These calculated values have been blurred a little, so none is exact

approximate r2SCAN predicts that the F interstitial in Co (P63/mmc) (hcp) has a rate-limiting migration barrier (in all three dimensions) of 0.69 eV.

approximate HSE06 gives interstitial Al diffusion in WS2 (P63/mmc) (bulk 2H, charge +1) (remark: r2SCAN's barrier changed by -0.12 eV from the smaller supercell to the larger, so it may not be converged in the cell's size) a diffusion barrier (within the (0 0 1) plane) of 1.46 eV.

approximate HSE06 predicts that As on interstitial sites with charge -1 in ZnSe (F-43m) (zinc-blende) (remark: In r2SCAN, at the highest saddle, a mostly filled level lies 0.18 eV above the host's conduction edge, so with that method's gap the defect may not hold this charge there) has a long-range migration barrier (in all three dimensions) of 0.62 eV.

approximate r2SCAN gives Mg_La–V_La pair, q = -4 in La2O3 (hexagonal) (remark: The guest and the vacancy have formal charges of one sign, so they may repel, and be kept together only by the definition) a diffusion barrier (within the (0 0 1) plane) of 1.37 eV.